These calculated values have been blurred a little, so none is exact.

The approximate HSE06 hybrid DFT functional places the complex binding energy (positive if bound) for neutral defects for the H–C complex (H_i–C_Ga) in gallium nitride at about 3.36 eV.
Next is the interface of AlN on GaN(0001), where approximate r2SCAN meta-GGA puts the CBO (AlN − GaN) at about 1.4 eV.
Result for vacancy-mediated Cl diffusion on the O sublattice in monoclinic zirconium dioxide (P2_1/c, q = +3), approximate r2SCAN meta-GGA level, Em in the (1 0 0) plane: 1.85 eV.
Our approximate HSE06 hybrid DFT estimate of the metastable trap depth Ec − Et (−/2−) for the La–Al complex (La_Hf–Al_Hf) in HZO (Pc, an ordered alloy) is about 4.0 eV.
The complex binding energy (positive if bound) for (Al_In–Ge_In)^+ formed from Al_In^0 + Ge_In^+ for Al on In's site next to Ge on In's site in bixbyite In2O3 (Ia-3), according to approximate HSE06 hybrid DFT, is about -0.06 eV.
Approximate r2SCAN meta-GGA predicts the bulk-to-interface segregation energy ΔE_seg (InP bulk reference) for substitutional C on the As or P site at the In0.5Ga0.5As/InP(001) heterointerface (0.72×10¹⁴ per cm²) to be -0.18 eV.
Method: approximate r2SCAN meta-GGA; property: metastable trap level Et − Ev (+/0); structure: the Y–Y complex (Y_Sn–Y_Sn) in alpha-tin monoxide (P4/nmm); value: about 0.5 eV.
Our approximate HSE06 hybrid DFT estimate of the complex binding energy (positive if bound) for Fermi energy at mid-gap for Zn on Al's site next to Zn on Al's site in wurtzite AlN (P63mc) is -1.19 eV.
Our approximate r2SCAN meta-GGA estimate of the lowest calculated energy vs. the NN pair (charge -3, separation 4.43 Å) for the La–C complex (La_Zr–C_O) in HZO (Pc, an ordered alloy) is -0.9 eV.
For the metastable trap level Et − Ev (0/−) of Be on B's site next to interstitial H in h-BN (P63/mmc), approximate r2SCAN meta-GGA yields about 4.20 eV.
Using approximate HSE06 hybrid DFT, we find that the complex binding energy (positive if bound) for (As_Ge–Vac_Ge)^0 formed from As_Ge^+ + Vac_Ge^- for As on Ge's site next to a vacancy of Ge in rutile GeO2 (P42/mnm) (remark: the host may rearrange around As_Ge–v_Ge(0); As_Ge–v_Ge can rearrange into a lower defect; the host may rearrange around v_Ge(-1); v_Ge can rearrange into a lower defect) is about 1.13 eV.
The approximate r2SCAN meta-GGA functional places the 3D migration barrier for vacancy-mediated Cl diffusion on the Se sublattice in zinc selenide (q = +1) at about 2.63 eV.
Checked the approximate r2SCAN meta-GGA lowest site segregation energy ΔE_seg for tantalum in copper at 500 K and got about -1.0 eV.
Approximate r2SCAN+rVV10 with HSE06 band edges | I-42m Cu2ZnSiTe4(110) on Pm-3m Ca3SnO(110) | CBO (Cu2ZnSiTe4 − Ca3SnO) | -0.26 eV
According to approximate HSE06 hybrid DFT, the E_seg (from bulk Si) for Pb incorporated on Ge or Si sites at the boundary between the Si0.5Ge0.5 layer and the underlying Si(111) (1.95×10¹⁴ per cm²) (remark: the alloy is an ordered stand-in) equals about 0.01 eV.
